Machine-learning estimates, not calculations

formula & symmetry & case & theory & migration barrier [eV] \\
\hline
CaF2 & Fm-3m & Si migration by the vacancy mechanism, fluorite-type, on Ca's site, paired with a vacancy of Ca, charge 0 & ML-predicted HSE & 2.09 \\
anatase titanium dioxide & I4₁/amd & Feᵢ diffusion, q=0 & surrogate r²SCAN & 0.84 \\